A fitted model's guesses for real and hypothetical materials

ML-hybrid DFT (HSE06) run on ZnP2O6 in Cc, P on Zn's site (remark: further charges may be stable) finished: E(0/-1) - E_VBM = 5.3 eV
ML-DD-RSH-CAM run on PdSeO3 in C2/m, F on O's site (remark: further charges may be stable) finished: E(0/-1) - E_VBM = 2.9 eV
ML-hybrid DFT (HSE06) run on MgInGaS4 in Imma, Mg(In) center (remark: further charges may be stable) finished: E(0/-1) - E_VBM = 0.2 eV
ML-hybrid DFT (HSE06) run on LiGaS2 in I-42d, Ga on S's site (remark: further charges may be stable) finished: E(0/-1) - E_VBM = 2.9 eV
ML-hybrid DFT (HSE06) run on cadmium arsenate in P21/c, C(As) center (remark: further charges may be stable) finished: E(0/-1) - E_VBM = 1.3 eV
ML-r2SCAN+rVV10 with HSE06 band edges run on ordered GeTe0.5Se0.5 in R3m, N(Se) center (remark: further charges may be stable) finished: E(0/-1) - E_VBM = 0.0 eV
ML-r2SCAN with HSE06 band edges run on Pr(HF)(BF4)2F in P21/m, F(i) center (remark: further charges may be stable; 4f levels left out) finished: E(0/-1) - E_VBM = 3.0 eV
ML-r2SCAN with HSE06 band edges run on CsSnBi in Cmc21, Sr(Cs) center (remark: further charges may be stable) finished: E(0/-1) - E_VBM = 0.8 eV
ML-DD-RSH-CAM run on Ba3(SnO3)Se in P63/mmc, K(Ba) center (remark: further charges may be stable) finished: E(0/-1) - E_VBM = 0.4 eV
ML-r2SCAN with HSE06 band edges run on magnesium tantalate in Pbcn, N(O) center (remark: further charges may be stable) finished: E(0/-1) - E_VBM = 2.1 eV
ML-hybrid DFT (HSE06) run on aluminum nitride in Fm-3m, Si(N) center (remark: further charges may be stable) finished: E(0/-1) - E_VBM = 2.5 eV
ML-r2SCAN+rVV10 with HSE06 band edges run on Sr2GaAlSe5 in Cmc21, Mg(Al) center (remark: further charges may be stable) finished: E(0/-1) - E_VBM = 0.4 eV
ML-r2SCAN with HSE06 band edges run on CaCuP in P63/mmc, Ni on Ca's site (remark: further charges may be stable) finished: E(0/-1) - E_VBM = 0.0 eV
ML-DD-RSH-CAM run on CdB4As4Se in R3m, Li(Cd) center (remark: further charges may be stable) finished: E(0/-1) - E_VBM = 0.1 eV
ML-hybrid DFT (HSE06) run on ordered ZnSiAs0.5P1.5 in C2, C(P) center (remark: further charges may be stable) finished: E(0/-1) - E_VBM = 0.0 eV
ML-r2SCAN+rVV10 with HSE06 band edges run on magnesium telluromolybdate in P21212, Se(O) center (remark: further charges may be stable) finished: E(0/-1) - E_VBM = 3.3 eV
ML-r2SCAN+rVV10 with HSE06 band edges run on YAgTe2 in P-42_1m, No. 113, Mn dopant on an Y site (remark: further charges may be stable) finished: E(0/-1) - E_VBM = 0.1 eV
ML-r2SCAN with HSE06 band edges run on La2CdPtO6 in P21/c, N(O) center (remark: further charges may be stable) finished: E(0/-1) - E_VBM = 1.6 eV
ML-hybrid DFT (HSE06) run on Ce6YAlS12 in P1, S(Ce) center (remark: further charges may be stable) finished: E(0/-1) - E_VBM = 1.0 eV
ML-r2SCAN with HSE06 band edges run on NaCuCdSiS4 in I-4, Va(Na) center (remark: further charges may be stable) finished: E(0/-1) - E_VBM = 0.3 eV
ML-hybrid DFT (HSE06) run on zinc carbonate in R-3c, Fe(Zn) center (remark: further charges may be stable) finished: E(0/-1) - E_VBM = 5.0 eV
ML-DD-RSH-CAM run on Y2SeS2 in P21/c, Ag(Y) center (remark: further charges may be stable) finished: E(0/-1) - E_VBM = 0.5 eV
ML-r2SCAN with HSE06 band edges run on MgSi4SnGe2N10 in P2, interstitial Si (remark: further charges may be stable) finished: E(0/-1) - E_VBM = 3.5 eV
ML-r2SCAN+rVV10 with HSE06 band edges run on ordered MoSe1.5S0.5 in P3m1, Va(Se) center (remark: further charges may be stable) finished: E(0/-1) - E_VBM = 0.9 eV
ML-hybrid DFT (HSE06) run on Ca2TiO4 in Pnma, F(O) center (remark: further charges may be stable) finished: E(0/-1) - E_VBM = 5.6 eV
ML-hybrid DFT (HSE06) run on tungsten diselenide in R3m, Se(W) center (remark: further charges may be stable) finished: E(0/-1) - E_VBM = 0.8 eV
ML-r2SCAN with HSE06 band edges run on Ge(TeO3)2 in P21/c, N(O) center (remark: further charges may be stable) finished: E(0/-1) - E_VBM = 2.2 eV
ML-r2SCAN+rVV10 with HSE06 band edges run on BiScS3 in P21/m, Zn(Bi) center (remark: further charges may be stable) finished: E(0/-1) - E_VBM = 0.2 eV
ML-r2SCAN+rVV10 with HSE06 band edges run on TlBaAlSe4 in Imma, Ba(Tl) center (remark: further charges may be stable) finished: E(0/-1) - E_VBM = 0.4 eV
ML-r2SCAN with HSE06 band edges run on gadolinium niobate in P2/c, Nb(i) center (remark: further charges may be stable) finished: E(0/-1) - E_VBM = 4.2 eV
ML-hybrid DFT (HSE06) run on Cu3In2GaSe6 in C2, Mg(In) center (remark: further charges may be stable) finished: E(0/-1) - E_VBM = 0.0 eV
ML-hybrid DFT (HSE06) run on NaLuTi2O6 in Pmn21, O(i) center (remark: further charges may be stable) finished: E(0/-1) - E_VBM = 2.6 eV